* monoclinic Sr₄Sc₇HfZr₄AsTe₂₃ (space group No. 15): ML-r2SCAN+rVV10 crystallographic density Dx 5.29 g/cm³
* tetragonal Be₂Cu₄Bi₃Sb (space group No. 115): ML-r2SCAN+rVV10 energy of the lowest plasmon mode 15.0 eV
* hexagonal SmMn₂ (space group No. 194): ML-r2SCAN imaginary part of the dielectric constant due to interband transitions at 3 eV 11.3
* δ-TaNi₃(010) with a monoclinic TiO(001) overlayer: ML-r2SCAN+rVV10 shortest interatomic distance across the interface 2.06 Å
* monoclinic Sc₃RuGe₃ (space group No. 12): ML-r2SCAN imaginary part of the dielectric constant due to interband transitions at 5 eV 10.1
* InSe(0001) [P6̄m2] with a cubic Rb₂Te(110) overlayer: ML-r2SCAN+rVV10 interface dipole -0.69 eV
* Mg₂Er deposited on 4H-SiC(0001̄): ML-r2SCAN with HSE06 band edges (remark: this method failed a lab check; 4f levels left out) ΦBp 1.47 eV
* tetragonal Hf₄In₅Al (space group No. 83): ML-r2SCAN minimum Drude plasma frequency over polarization directions 3.21 eV
* orthorhombic TiPt₄Al₃ (space group No. 51): ML-r2SCAN Im(ε) at 633 nm 21.6
* cubic LiCo₃Ga₄ (space group No. 229): ML-r2SCAN+rVV10 elastic stiffness constant C11 194 GPa
* tetragonal Hf₅NiCu₄ (space group No. 123): ML-r2SCAN imaginary part of the dielectric constant due to interband transitions at 1.25 eV 23.5
* MoCrNiRh (space group Pmmm): ML-r2SCAN reflectivity (450 nm) 66.4 %
* monoclinic BaAu₂F₈ (space group No. 14): ML-HSE06 estimated minimum direct band gap with spin-orbit coupling 4.49 eV
* cubic La₃GaO₆ (space group No. 199): ML-r2SCAN shifted to the HSE06 gap long-wavelength refractive index 1.94
* CaCdSe2 (space group P-4m2): ML-r2SCAN+rVV10 shifted to the HSE06 gap direct absorption edge (α = 1 μm⁻¹) 2.72 eV
* hexagonal Hf₃RhCu₂Sc₃ (space group No. 189): ML-r2SCAN T_vis of a 10 nm film 29.1 %
* tetragonal Co₄AlBi₂Te (space group No. 119): ML-r2SCAN+rVV10 (remark: probably metallic, and in good metals electrons carry most of the heat) minimum lattice contribution to the thermal conductivity 0.576 W/(m·K)
* monoclinic La₄AgGa₃ (space group No. 8): ML-r2SCAN minimum plasma energy ħω_p 1.55 eV
* rhombohedral MgSiO₂ (space group No. 166), at 300 K: ML-r2SCAN+U lattice thermal conductivity (kL) 19.1 W/(m·K)
* Ca2Si (space group Pnma), (001) surface: ML-r2SCAN estimated surface bandgap Eg 0.43 eV
* K2Pt(IO3)6 (space group R-3): ML-r2SCAN + SOC conduction-band spin splitting 0.0 meV
* Hg3MnS4 (space group P3m1): ML-r2SCAN and HSE06 largest longitudinal piezoelectric stress constant 0.57 C m⁻²
* cubic MgTi₃B (space group No. 221): ML-r2SCAN imaginary part of the dielectric constant due to interband transitions at 3 eV 14.4
* Ca2Gd3YTh2C6 (space group C2/c): ML-r2SCAN cell volume per atom 20.5 Å3/atom